Rough figures, taken from calculations and perturbed at random

Q: What does approximate HSE06 give for a Cl atom occupying a Te site paired with a H interstitial in zinc-blende ZnTe?
A: The depth of the +2/0 level below the CBM is 1.64 eV.

Task: estimate the approximate HSE06 result for Cl occupying one O site paired with the F-on-O substitution at nearest-neighbour distance in monoclinic ZrO2.
Answer: energy of the +1/0 transition above the valence band top 4.87 eV

Q: What does approximate HSE06 give for an interstitial O atom and substitutional Ge on the Si site on neighbouring sites in 4H-SiC (space group P63mc)?
A: The ε(0/-2) − E_V is 2.82 eV.

Q: What does approximate HSE06 give for a complex of an aluminum atom occupying a hafnium site and a carbon atom occupying an oxygen site in HfZrO4 (space group Pc) (an ordered alloy) (remark: the host may rearrange around Al_Hf–C_O(+5); Al_Hf–C_O(+5) may not be converged)?
A: The +5/+3 ionization level above the VBM is 2.77 eV.

Q: What does approximate HSE06 give for a complex of N at an O site and Zr substituting for Sc in bixbyite Sc2O3 (remark: N_O–Zr_Sc(+5) has rearranged away from the named sites; N_O–Zr_Sc(+5) may not be converged)?
A: The transition level above valence band (+5/+3) is 1 eV.

Q: What does approximate HSE06 give for the O vacancy beside a vacancy on the Ge site in quartz-type GeO2 (remark: the host may rearrange around v_Ge–v_O(0); v_Ge–v_O(0) may not be converged; v_Ge–v_O can rearrange into a lower defect)?
A: The 0/-2 ionization level above the VBM is 3.86 eV.

Task: estimate the approximate HSE06 result for vacancy-mediated oxygen diffusion in AlN (space group P63mc) (wurtzite, on N's site, paired with a vacancy of N, charge +2) (remark: The guest and the vacancy have formal charges of one sign, so they may repel, and be kept together only by the definition).
Answer: migration barrier (within the (0 0 1) plane) 4.33 eV

Task: estimate the approximate HSE06 result for a complex of In in place of one Zn atom and a H_i interstitial in zinc-blende ZnSe.
Answer: binding energy of the complex formed via In_Zn(+1) + H_i(-1) → In_Zn–H_i(0) 0.76 eV